Machine-learning estimates, not calculations

According to ML-estimated r2SCAN+rVV10, trigonal Ag2F(01-11)/cubic YH2(111) has a work of separation per unit area of 2.51 J m-2. According to ML-estimated r2SCAN+rVV10, antiperovskite Ti3InN(100)/cubic LaSb(100) has a work of separation per unit area of 1.49 J m-2.